# Predictions of a model fitted to DFT

Formula & Space group & Method & Electronic dipole polarizability [Å³ per formula unit] \\
\hline
Sb$_{2}$Te$_{2}$O$_{5}$(TeO$_{3}$)$_{2}$ & P2$_{1}$/c & ML-r2SCAN & 35.0 \\
KRb3Ta2F12 & P-1, No. 2 & ML-HSE06 & 20.0 \\
RbBaZrNbO$_{6}$ & F$\bar{4}$3m & ML-HSE06 & 17.9 \\
Ni$_{8}$H$_{24}$N$_{18}$O$_{29}$ & Ccc2 & ML-PBEsol+U & 48.7 \\
barium calcium tungstate (Ba$_{2}$CaWO$_{6}$) & R$\bar{3}$ & ML-r2SCAN & 18.2 \\
Ba$_{2}$InAgAsF$_{13}$ & P$\bar{1}$ & ML-r2SCAN & 18.8 \\
trifluorosulfonium tetrafluoroborate ((SF$_{3}$)(BF$_{4}$)) & Cmc2$_{1}$ & ML-HSE06 & 7.0 \\
Y$_{4}$Te$_{3}$S$_{4}$ & P2$_{1}$/m & ML-r2SCAN and r2SCAN+rVV10 & 50.2 \\
Co$_{2}$(PO$_{4}$)I & Ama2 & ML-HSE06 & 14.0 \\
CaCe$_{2}$O$_{4}$ & Pnma & ML-HSE06 & 13.5 \\
Sn(TcH$_{3}$)$_{2}$C$_{2}$O$_{4}$ & C2/c & ML-r2SCAN+U+rVV10 and HSE06 & 20.1 \\
CaSiAsP & I2$_{1}$2$_{1}$2$_{1}$ & ML-HSE06 & 15.8 \\
Mg$_{4}$P$_{6}$N$_{12}$S & I$\bar{4}$3m & ML-HSE06 & 30.3 \\
C$_{8}$H$_{20}$Br$_{2}$N$_{2}$ & P2$_{1}$/c & ML-r2SCAN and r2SCAN+rVV10 & 13.6 \\
InGaTeO$_{6}$ & P$\bar{3}$1c & ML-r2SCAN & 12.3 \\
KY$_{2}$CuS$_{4}$ & Cmcm & ML-r2SCAN & 26.8 \\